The numbers that follow are not calculations or measurements: all are machine-learned estimates of what the specified method would give. Some random noise has been added.

The surrogate HSE06 hybrid DFT result for the binding energy (positive if they attract) (between neutral defects) of the $\mathrm{C_{Al}}$-$\mathrm{Ge_{Al}}$ complex in θ-Al$_2$O$_3$ (C2/m, no. 12) is about 0.5 eV.
We report the surrogate HSE06 hybrid DFT binding energy E_b (isolated defects minus complex) for neutral pair from neutral constituents for the (Cr_i + S_i) complex in Si as 0.4 eV.
[surrogate r2SCAN meta-GGA] The minimum segregation energy (interface minus semiconductor interior, at the most favourable site) for a single sulfur interstitial placed at the Mg (hcp)-on-Si (110) interface (remark: an idealized interface) is -3.7 eV.
The binding energy of the complex for neutral pair from neutral constituents (positive if bound) for a Nb-for-Ge substitution paired with a Hf-for-Si substitution (Nb_Ge–Hf_Si) in zinc blende SiGe (modeled as an ordered alloy), according to surrogate HSE06 hybrid DFT, is about 1.9 eV.
The surrogate r2SCAN meta-GGA number for the segregation energy of the N_Si substitutional defect sitting between the WN film and the Si (110) surface (remark: an idealized interface) is -3.31 eV.
Estimated interfacial segregation energy for Ga (α-gallium) on Si (111) with an extra zirconium atom between lattice sites at the interface (remark: an idealized interface) (surrogate r2SCAN meta-GGA): about -2.86 eV.
Turning to indium substituting for Si sitting between the VN (rock salt) film and the Si (001) surface (remark: an idealized interface), the surrogate r2SCAN meta-GGA minimum segregation energy (interface minus semiconductor interior, at the most favourable site) amounts to -0.88 eV.
Evaluating the pair binding energy (neutral pair from neutral constituents, positive = bound) for interstitial Pt next to interstitial Ru in wurtzite AlN (P63mc) with surrogate HSE06 hybrid DFT gives 2.02 eV.
Our surrogate HSE06 hybrid DFT estimate of the E_bind (neutral pair from neutral constituents, positive = bound) for F_{O}–Va_{Ge} in rutile GeO2 (P42/mnm) is 4.1 eV.
Surrogate HSE06 hybrid DFT | a Ru(i)-Mn(i) pair in germanium | binding energy (positive = bound) for neutral defects | 1.4 eV
The table lists the surrogate r2SCAN meta-GGA bulk-to-interface segregation energy for a substitutional antimony atom at the interface that Si (111) forms with CoSi2 (remark: an idealized interface) as -0.9 eV.
Surrogate HSE06 hybrid DFT Eb (energy cost of separating the pair) for neutral pair from neutral constituents for the Ta_Si-Au_Si associate in silicon-I: 1.4 eV.
Evaluating the trap binding energy (last interstitial only, all species neutral, positive if trapped) for the platinum interstitial trapped by the dopant-decorated vacancy Sn2V in Si (silicon) with surrogate HSE06 hybrid DFT gives 3.3 eV.
Method: surrogate r2SCAN meta-GGA; property: interface segregation energy (lowest-energy interface site minus semiconductor bulk site); structure: TaNi3 (relaxed from COD 1522612) on Si (001) with substitutional zinc on the Si site at the interface (remark: an idealized interface); value: -1.72 eV.
Method: surrogate r2SCAN+rVV10; property: relaxed film-substrate work of separation; structure: Sn (100) on CoSi2 (111) (fluorite type) with fluorine impurities at 9.0e14 cm⁻² where the two meet (remark: this method has passed no lab check, and failed one on pairs that react); value: 0.5 J/m^2.
Within surrogate r2SCAN meta-GGA, the segregation energy (negative when the best interface site is more stable than a site inside the semiconductor) for the phosphorus-on-Si substitution at the boundary between Si (001) and a film of RhGe (MnP type) (remark: an idealized interface) comes to -0.83 eV.
Within the surrogate HSE06 hybrid DFT approximation, the complex binding energy (neutral defects, positive = bound) for Ag on Si's site next to Al on Si's site in diamond cubic Si (Fd-3m) takes the value 0.4 eV.
The surrogate HSE06 hybrid DFT pair binding energy (neutral charge states, negative if unbound) for the nearest-neighbour pair of one chlorine atom adsorbed on the sheet and calcium on the Mo sublattice in monolayer MoS2 is about 0.82 eV.
